# ML estimates for real and hypothetical materials

| Formula | Symmetry | Case | Method | Remark | Result |
|---|---|---|---|---|---|
| Cu3Au (111) bonded to Al2O3 (100) (β-gallia type) | - | - | ML-r²SCAN+rVV10 with HSE06 band edges | - | n-type SBH 3.03 eV |
| SrSnO3–CaZrO3 heterointerface on KSbO3(001) | - | - | an ML model of a dielectric-dependent hybrid+SOC | this method failed a lab check | valence band discontinuity ΔE_v (positive if higher in SrSnO3) -0.27 eV |
| BaV4O10 | No. 2 | (001) slab, from the bulk band edges | ML-r²SCAN+U | - | IP 5.01 eV |
| AlCoSn | No. 62 | - | ML-r²SCAN | - | incompressibility 107 GPa |
| interface between RuB2 and GaAs (100) | - | - | ML-r²SCAN | - | interface energy E_int 1.64 J/m² |
| H in Ni at 500 K | - | - | ML-r²SCAN | - | intergranular segregation free energy -0.29 eV |
| Nb3Se4 | P63/m | Nb and Se on each other's sites, charge: 0 | ML-r²SCAN | - | ΔE for site exchange of a nearby atom pair 7.14 eV |
| Ag2HgSnS4 | No. 7 | (010) slab, from the bulk band edges | ML-r²SCAN+rVV10 | - | IP 5.97 eV |
| K4UF8 | No. 62 | - | ML-r²SCAN+U | - | incompressibility 34.5 GPa |
| Gd3Ta12IrO36 | No. 8 | (010) slab | ML-r²SCAN | - | IP 5.73 eV |
| Re in contact with amorphous SiO2 | - | - | ML-r²SCAN | a learned potential made the glass; this method failed a lab check | effective work function 4.29 eV |
| Ba3Sr10In2As12 | No. 139 | (110) slab | ML-r²SCAN | - | IP 3.17 eV |